# Learned estimates of DFT results

Compound; Space group; Functional; Remark; Result
Rb2PbCr2O8; R-3m; ML-DFT (r2SCAN); -; electronic permittivity 3.64
W(111)/single-layer WSe2 contact; -; ML-r2SCAN+rVV10 with HSE06 band edges; this method failed a lab check; electron barrier 0.70 eV